Estimates for ideal, clean interfaces

When cubic CdS(110) covered by cubic CoGa(110) is calculated with estimated r²SCAN+rVV10 (remark: this method failed a lab check: work of separation), the work of separation per unit area is 1.31 J/m2.
We ran estimated r²SCAN+rVV10 on the Cd(0001)/Si3N4(0001) (α-silicon nitride type) interface (remark: this method failed its lab check) and found that its interface separation energy is 0.68 J/m2.
We ran estimated r²SCAN+rVV10 on cubic ZnS(100) covered by β′-NbRu(111) (remark: this method failed a lab check: work of separation) and found that its work of separation per unit area is 2.52 J/m2.
When Cu3Au(111) on BaF2(110) (fluorite structure) is calculated with estimated r²SCAN+rVV10 (remark: this method failed a lab check: a work of adhesion's change between two substrates), the interface separation energy is 0.41 J/m2.
We ran estimated r²SCAN+rVV10 on P63/mmc PtSn(10-11) on Fm-3m Ir(100) and found that its work of separation per unit area is 3.73 J/m2.
We ran estimated r²SCAN+rVV10 on monoclinic Ni3Sn4(20-1) covered by hexagonal TaSi2(0001) and found that its work of separation per unit area is 2.81 J/m2.
When tetragonal Mo3B2(201) covered by rock-salt InTe(110) is calculated with estimated r²SCAN+rVV10, the work of separation per unit area is 2.08 J/m2.
When tetragonal AgYTe2(101) covered by tetragonal BAsO4(100) is calculated with estimated r²SCAN+rVV10, the work of separation per unit area is 0.88 J/m2.
We ran estimated r²SCAN+rVV10 on cubic Fe4N(100) covered by cubic FeNi3(100) and found that its work of separation per unit area is 5.83 J/m2.
When trigonal NiTe2(0001) covered by hexagonal La(0001) is calculated with estimated r²SCAN+rVV10, the work of separation per unit area is 2.39 J/m2.
When Pca21 ZrO2(110) on P-31m BaSb2O6(10-12) is calculated with estimated r²SCAN+rVV10, the work of separation per unit area is 2.19 J/m2.
We ran estimated r²SCAN+rVV10 on Fm-3m DyH2(111) on I41/amd Sn(110) and found that its work of separation per unit area is 1.32 J/m2.
We ran estimated r²SCAN+rVV10 on the Be(0001)/Ti-terminated 312 MAX-type Ti3SiC2(0001) interface (remark: this method has passed no lab check, and failed one on pairs that react) and found that its interface separation energy is 4.3 J/m2.
When Cmcm BaPdS2(110) on Amm2 BaTiO3(010) is calculated with estimated r²SCAN+rVV10, the work of separation per unit area is 0.67 J/m2.
We ran estimated r²SCAN+rVV10 on Cmcm Ca3VN3(010) on P4/mmm Ca3BN3(110) and found that its work of separation per unit area is 1.79 J/m2.
When hexagonal AlN(10-10) covered by orthorhombic MgSiN2(120) is calculated with estimated r²SCAN+rVV10, the work of separation per unit area is 4.74 J/m2.